* LiMgRuAl in F-43m: ML-r²SCAN formation energy per atom including spin-orbit coupling -0.25 eV per atom
* C10H14Br2Ba in P-1: ML-r2SCAN+rVV10 shifted to the HSE06 gap V-number 35.5
* GaGe<sub>3</sub>N<sub>5</sub> in Cc: ML-r²SCAN cohesion energy 4.47 eV per atom
* Na<sub>2</sub>MoO<sub>2</sub>S<sub>2</sub> in Pm: ML-r2SCAN+rVV10 and r2SCAN mean energy of the longitudinal polar phonons 36.8 meV
* CeSrV<sub>2</sub>O<sub>8</sub> in I-4m2: ML-r²SCAN energy separation between the two highest valence bands 0.009 eV
* Ta<sub>3</sub>Ti<sub>3</sub>Nb<sub>2</sub>Au in C2/m: ML-r²SCAN percentage of solar radiation absorbed by an opaque slab 34.8 %
* Sr2Cu2AgGe4B in P4mm: ML-r²SCAN elastic stiffness constant C<sub>11</sub> 127 GPa
* V3CO in Cmcm: ML-GGA-PBEsol modulus of elasticity 336 GPa
* KMg7Ge3P9 in I-42d: ML-r2SCAN+rVV10 frequency of the uppermost LO branch as q → 0 424 1/cm
* TmFeRh<sub>2</sub> in Fm-3m: ML-r²SCAN σ<sub>abs</sub>/V for a small spherical nanoparticle in water at λ = 700–1350 nm 4.34 μm²/μm³
* CaBeNiAs<sub>2</sub> in I-4m2: ML-r²SCAN speed of sound (transverse waves) 2.32 km s⁻¹
* AgPbRhF6 in P42nm, at 300 K: ML-r²SCAN lattice thermal conductivity 0.90 W/m-K